Neural-network predictions for materials that may not exist:

Crystal	Symmetry	System	Method	Median speed (heat carriers) [km/s]
ordered CoI0.5Br1.5	C2	T = 300 K	ML-r²SCAN+U+rVV10	1.37
Ca7ZnIn16O32	P-43m	T = 300 K	ML-r²SCAN	2.88
RbV3O8	Cm	T = 300 K	ML-r²SCAN	2.27
K2Ti4Co11CuO25	P-1	T = 300 K	ML-r²SCAN	3.37
Cs4CdBr6	R-3c	T = 300 K	ML-r²SCAN+U+rVV10	1.24
Ra4Ca4S3O3F4	C2/m	T = 300 K	ML-r²SCAN	2.06
Pb5GeTi4O15	P-4	T = 300 K	ML-r²SCAN	2.02
ZnMn3O7	R-3	T = 300 K	ML-r²SCAN+U	4.19
Rb3AlP2	P21/c	at 300 K	ML-r²SCAN+rVV10	1.60
As3Ga5S12	Ia-3d	T = 300 K	ML-r²SCAN	2.07
Ca2Sn2PbS5	P-1	T = 300 K	ML-r²SCAN	1.82
Sm2Zn2SbAsO2	P4mm	T = 300 K	ML-r²SCAN	2.14
Ba2GeS2Se2	P2_1/m	T = 300 K	ML-r²SCAN+rVV10	1.79
HgIn4Sb4Se	R3m	T = 300 K	ML-r²SCAN+rVV10	1.55
Ba7Ti2V4O21	Pbcm	T = 300 K	ML-r²SCAN	2.22
ScInTe3	R3m	at 300 K	ML-r²SCAN+rVV10	1.55